crystal & method & remark & result \\
\hline
orthorhombic BaSiN$_2$(010)/cubic C(100) interface & ML-r2SCAN+rVV10 with HSE06 band edges & - & valence band discontinuity ΔE$_v$ (positive if higher in BaSiN$_2$) 1.3 eV \\
cubic AlP(110)/tetragonal LaOCl(001) interface & ML-r2SCAN+rVV10 with HSE06 band edges & - & valence band discontinuity ΔE$_v$ (positive if higher in AlP) 2.2 eV \\
P4/nmm BaHCl(001) on P21/c ZrO2(110) & ML-r2SCAN+rVV10 with HSE06 band edges & - & valence band discontinuity ΔE$_v$ (positive if higher in BaHCl) 0.8 eV \\
orthorhombic SrSnO$_3$(010)/cubic Ba$_2$MgWO$_6$(100) interface & ML-r2SCAN+rVV10 with HSE06 band edges & - & valence band discontinuity ΔE$_v$ (positive if higher in SrSnO$_3$) 0.2 eV \\
tetragonal Sr$_2$TiO$_4$(001)/orthorhombic antiperovskite Sr$_3$SiO(100) interface & ML-r2SCAN+rVV10 with HSE06 band edges & - & valence band discontinuity ΔE$_v$ (positive if higher in Sr$_2$TiO$_4$) -3.6 eV \\
cubic LaN(100)/cubic ZnSe(110) interface & ML-r2SCAN+rVV10 with HSE06 band edges & - & valence band discontinuity ΔE$_v$ (positive if higher in LaN) 0.6 eV \\
rhombohedral RbTbS$_2$(10$\bar{1}$4)/cubic Si(111) interface, coincidence cell 2 & ML-r2SCAN+rVV10 with HSE06 band edges & 4f levels left out & valence band discontinuity ΔE$_v$ (positive if higher in RbTbS$_2$) -2.0 eV \\
Pna21 BiInO3(100) on F-43m InP(110), fit 2 & ML-r2SCAN+rVV10 with HSE06 band edges & - & valence band discontinuity ΔE$_v$ (positive if higher in BiInO$_3$) -1.4 eV \\
tetragonal CdZnTe$_2$(001) [zincblende (100)]/cubic BaSnO$_3$(100) interface & ML-r2SCAN+rVV10 with HSE06 band edges & - & valence band discontinuity ΔE$_v$ (positive if higher in CdZnTe$_2$) 2.3 eV \\
wurtz-stannite AgCd$_2$GaS$_4$(010)/cubic La$_2$O$_3$(110) interface & ML-r2SCAN+rVV10 with HSE06 band edges & - & valence band discontinuity ΔE$_v$ (positive if higher in AgCd$_2$GaS$_4$) 0.7 eV \\
rhombohedral B(01$\bar{1}$2)/rock-salt PbPo(110) interface & ML-r2SCAN+rVV10 with HSE06 band edges & - & valence band discontinuity ΔE$_v$ (positive if higher in B) -0.1 eV \\
P-4m2 InGaAs2(100) [zincblende (110)] on P-4m2 AlInAs2(001) [zincblende (100)] & ML-r2SCAN+rVV10 with HSE06 band edges & - & valence band discontinuity ΔE$_v$ (positive if higher in InGaAs$_2$) 0.2 eV \\